Neural-network predictions for known or invented materials:

formula & space group & case & theory & remark & result \\
\hline
amorphous 59.4SrO-21.2Ga$_2$O$_3$-19.4TiO$_2$ (mol%) & - & - & ML-DFT-r2SCAN & a learned potential made the glass & formation energy -2.85 eV/atom \\
P63/mmc Ru(10-10) on P-3m1 SrMg2N2(0001) & - & - & ML-r2SCAN+rVV10 with HSE06 band edges & this method failed a lab check & electron barrier 1.66 eV \\
Mg4NiPt2 & R-3m & neutral Mg vacancy, Mg-rich & ML-DFT-r2SCAN & - & defect formation energy 1.80 eV \\
Cd$_4$HoTb$_3$K$_4$Te$_{12}$ & C2/m & - & ML-r2SCAN and r2SCAN+rVV10 & - & electronic permittivity 6.40 \\
MoYLaCaO$_6$ & Pc & - & ML-r2SCAN+U & without LO-TO splitting & top optical phonon 701 cm-1 \\
ordered In$_{0.25}$Al$_{0.75}$N & P3m1 & N-site vacancy & ML-DD-RSH-CAM & further charges may be stable & transition level above valence band (+1/0) 3.42 eV \\
CrCuF$_5$ & C2/m & - & ML-r2SCAN+U and HSE06 & - & static permittivity 6.05 \\
PtS$_2$ monolayer contacted by TiTe$_2$ & - & - & ML-r2SCAN+rVV10 with HSE06 band edges & this method failed a lab check & electron barrier 0.79 eV \\